Values estimated by a neural network for known or invented materials (not simulated directly)

Ag₃In₂GaS₆ (C2/c), silver vacancy, Δμ at the growth limit of lowest defect ΔH_f
functional: ML-r²SCAN with HSE06 band edges
remark: further charges may be stable
formation energy with Fermi level at valence band top (charge -1): 1.09 eV